Predictions of a model fitted to DFT for known or invented materials (not calculations)

interface of β-In$_{0.5}$Al$_{1.5}$O$_3$ with β-Ga$_{1.25}$Al$_{0.75}$O$_3$, pseudomorphic on β-Al$_{0.25}$Ga$_{1.75}$O$_3$(001) by an ML model of a dielectric-dependent hybrid + SOC (remark: this method failed a lab check) -> conduction band offset of the second layer with respect to the first layer -0.15 eV
interface of Y$_{0.5}$La$_{0.5}$ScO$_3$ with potassium tantalate, pseudomorphic on KTa$_{0.25}$Sb$_{0.75}$O$_3$(001) by an ML model of a dielectric-dependent hybrid + SOC (remark: this method failed a lab check) -> conduction band offset of the second layer with respect to the first layer -2.63 eV
interface of barium stannate with K$_{0.5}$Ag$_{0.5}$Ta$_{0.5}$Sb$_{0.5}$O$_3$, pseudomorphic on BiScO$_3$(001) by an ML model of a dielectric-dependent hybrid + SOC (remark: this method failed a lab check) -> conduction band offset of the second layer with respect to the first layer 1.42 eV
interface of BiLuO$_3$ with strontium stannate, pseudomorphic on KTa$_{0.25}$Nb$_{0.75}$O$_3$(001) by an ML model of a dielectric-dependent hybrid + SOC (remark: this method failed a lab check) -> conduction band offset of the second layer with respect to the first layer -0.93 eV
interface of lanthanum scandate with Pb$_{0.5}$Sr$_{0.5}$TiO$_3$, pseudomorphic on Sr$_{0.5}$Pb$_{0.5}$TiO$_3$(001) by an ML model of a dielectric-dependent hybrid + SOC (remark: this method failed a lab check) -> conduction band offset of the second layer with respect to the first layer -2.72 eV
interface of β-Ga$_2$O$_3$ with β-Al$_{0.75}$In$_{0.5}$Ga$_{0.75}$O$_3$, pseudomorphic on β-Al$_{0.75}$Ga$_{1.25}$O$_3$($\bar{2}$01) by an ML model of a dielectric-dependent hybrid + SOC (remark: this method failed a lab check) -> conduction band offset of the second layer with respect to the first layer 0.13 eV
interface of β-Al$_{1.25}$In$_{0.25}$Ga$_{0.5}$O$_3$ with β-Ga$_{1.75}$In$_{0.25}$O$_3$, pseudomorphic on β-Al$_{0.25}$In$_{0.5}$Ga$_{1.25}$O$_3$(010) by an ML model of a dielectric-dependent hybrid + SOC (remark: this method failed a lab check) -> conduction band offset of the second layer with respect to the first layer -0.89 eV
interface of lanthanum scandate with sodium antimonate, pseudomorphic on AgSbO$_3$(001) by an ML model of a dielectric-dependent hybrid + SOC (remark: this method failed a lab check) -> conduction band offset of the second layer with respect to the first layer -3.62 eV
PbTiO3/YScO3 on Sr0.5Ca0.5SnO3(001) by an ML model of a dielectric-dependent hybrid + SOC (remark: this method failed a lab check) -> conduction band offset of the second layer with respect to the first layer 3.22 eV
interface of Bi$_{0.5}$Y$_{0.5}$ScO$_3$ with strontium stannate, pseudomorphic on LaInO$_3$(001) by an ML model of a dielectric-dependent hybrid + SOC (remark: this method failed a lab check) -> conduction band offset of the second layer with respect to the first layer -1.46 eV
interface of Pb$_{0.5}$Sr$_{0.5}$SnO$_3$ with BaTi$_{0.5}$Zr$_{0.5}$O$_3$, pseudomorphic on PbZrO$_3$(001) by an ML model of a dielectric-dependent hybrid + SOC (remark: this method failed a lab check) -> conduction band offset of the second layer with respect to the first layer 0.48 eV
K0.5Ag0.5Ta0.75Nb0.25O3/Ba0.5Pb0.5TiO3 on Ba0.5Ca0.5Hf0.75Ge0.25O3(001) by an ML model of a dielectric-dependent hybrid + SOC (remark: this method failed a lab check) -> conduction band offset of the second layer with respect to the first layer -0.08 eV
interface of β-Al$_{1.25}$In$_{0.25}$Ga$_{0.5}$O$_3$ with β-Al$_{1.25}$In$_{0.5}$Ga$_{0.25}$O$_3$, pseudomorphic on β-Ga$_2$O$_3$(001) by an ML model of a dielectric-dependent hybrid + SOC (remark: this method failed a lab check) -> conduction band offset of the second layer with respect to the first layer -0.21 eV
interface of AgNb$_{0.5}$Ta$_{0.5}$O$_3$ with Na$_{0.5}$K$_{0.5}$TaO$_3$, pseudomorphic on AgTa$_{0.75}$Nb$_{0.25}$O$_3$(001) by an ML model of a dielectric-dependent hybrid + SOC (remark: this method failed a lab check) -> conduction band offset of the second layer with respect to the first layer 0.42 eV
interface of sodium niobate with strontium titanate, pseudomorphic on BaTiO$_3$(001) by an ML model of a dielectric-dependent hybrid + SOC (remark: this method failed a lab check) -> conduction band offset of the second layer with respect to the first layer 0.39 eV
β-AlIn0.5Ga0.5O3/β-Al0.75In0.5Ga0.75O3 on β-Al1.5In0.25Ga0.25O3(−201) by an ML model of a dielectric-dependent hybrid + SOC (remark: this method failed a lab check) -> conduction band offset of the second layer with respect to the first layer -0.09 eV